Calculated results with some random noise added

rutile GeO<sub>2</sub>, interstitial vanadium diffusion, charge state +2, unpaired electrons: 3 by approximate r²SCAN -> E<sub>m</sub> along [0 0 1] 1.09 eV
ZnTe in F-43m, mobile interstitial Mn, q = +2, zinc-blende, unpaired electrons: 5 by approximate r2SCAN -> energy barrier for diffusion (excluding formation) (in all three dimensions) 0.97 eV
polar orthorhombic HfO2, +2 state of S_O–V_O pair by approximate r2SCAN -> migration energy (along [0 0 1]) 1.58 eV
4H-SiC, Pd in interstitial configuration in charge state 0 by approximate r2SCAN -> hopping barrier for long-range diffusion (within the (0 0 1) plane) 0.65 eV
LiTaO3, interstitial W atom with charge +6, rhombohedral by approximate r2SCAN (remark: In r2SCAN a form with the displaced host atom further from the guest, or the host further rearranged, lies up to 0.2 eV below the lowest compact form; In r2SCAN the search met a form with two or more host atoms on other elements' sites, 3.4 eV under the path's top; The lowest form's or the saddle's largest moves, in the smaller cell and then in HSE06, add up to over 0.8 Å, so HSE06's value is less sure) -> migration energy (in all three dimensions) 4.54 eV
ZnSe in F-43m, interstitial Zr diffusion, zinc-blende, charge +1, unpaired electrons: 3 by approximate r2SCAN (remark: The search reached its limit of time before it had tried every likely hop, so a lower path is likelier than usual; If the spin changes on the way, to 1 unpaired electrons, the barrier in r2SCAN could be as low as 0.78 eV) -> migration barrier (in all three dimensions) 1.35 eV
β-Ga2O3, S on interstitial sites in charge state +2 by approximate r2SCAN -> migration enthalpy (along [0 1 0]) 0.42 eV
ZrSiO4, Be interstitial with charge +2, zircon-type by approximate HSE06 -> diffusion barrier (along [0 0 1]) 0.18 eV
Au in Fm-3m, Zn migration by the vacancy mechanism, fcc, on Au's site, paired with a vacancy of Au by approximate r2SCAN -> energy barrier for diffusion (excluding formation) (in all three dimensions) 0.45 eV
Si, substitutional Al on the Si sublattice diffusing with a Si vacancy in charge state -1, diamond-cubic by approximate HSE06 (remark: In r2SCAN, at the lowest form, the triplet lies only +0.06 eV from the closed shell before it relaxes, and it has a path only in the smaller cell) -> migration enthalpy (in all three dimensions) 1.75 eV
Ti in P63/mmc, Ga hopping via vacancies, hcp, on Ti's site, paired with a vacancy of Ti by approximate r2SCAN -> kinetic barrier to long-range diffusion (within the (0 0 1) plane) 0.6 eV
Al2O3 in R-3c, interstitial Fe atom in charge state +3, corundum, unpaired electrons: 1 by approximate r2SCAN (remark: 1 of the search's elastic bands or relaxations gave no result, which could hide a lower path; If the spin changes on the way, to 3 unpaired electrons, the barrier in r2SCAN in the smaller cell could be as low as 3.35 eV; If the spin changes on the way, to 5 unpaired electrons, the barrier in r2SCAN could be as low as 2.87 eV; In HSE06 the form with 5 unpaired electrons is 0.38 eV lower, and its own barrier is 2.80 eV) -> hopping barrier for long-range diffusion (along [0 0 1]) 3.11 eV
zinc-blende CdTe, interstitial O atoms, q = 0 by approximate HSE06 -> long-range migration barrier (in all three dimensions) 1.33 eV
WSe2 in P63/mmc, +1 state of interstitial Ag, bulk 2H by approximate r2SCAN -> migration barrier (within the (0 0 1) plane) 0.93 eV
rutile SnO2, Fe_int in the +3 charge state, unpaired electrons: 5 by approximate HSE06 -> energy barrier for diffusion (excluding formation) (along [0 0 1]) 0.38 eV
InGaAs2 in P-4m2, Te hopping via vacancies, ordered zinc-blende, on As's site, paired with a vacancy of As, charge +2 by approximate r2SCAN (remark: The guest and the vacancy have formal charges of one sign, so they may repel, and be kept together only by the definition; In r2SCAN, at the highest saddle, a mostly filled level lies 0.22 eV above the host's conduction edge, so with that method's gap the defect may not hold this charge there) -> activation energy for migration (within the (0 0 1) plane) 2.01 eV